ML estimates for known or invented materials (not calculations):

A Sn dopant on a Si site (Sn_Si) in orthorhombic Cu2SiSeS2 (Imm2) (at the allowed chemical potentials that minimize its formation energy) was studied in ML-r²SCAN with HSE06 band edges (remark: further charges may be stable), where its ΔHf (EF = E_VBM + Eg/2) equals 0.7 eV.